ML-r2SCAN+rVV10 gives a-Ge48Te30S22 (remark: a learned potential made the glass) an energy of formation from the elements of -0.03 eV per atom.

ML-r2SCAN+rVV10 predicts that a-Sb13Se65Te8S14 (remark: a learned potential made the glass) has an energy of formation from the elements of 0.02 eV per atom.